zirconium dihydride (ZrH₂) (Fm-3m, No. 225) | ML-r2SCAN | estimated E_gap 0.00 eV
SnInSbO₆ (P2₁, No. 4) | ML-r2SCAN | estimated E_gap 1.75 eV
ScPtZn2 (Cmcm) | ML-r2SCAN | estimated E_gap 0.00 eV
Ir₇Zr (C2/m, No. 12) | ML-r2SCAN | estimated E_gap 0.00 eV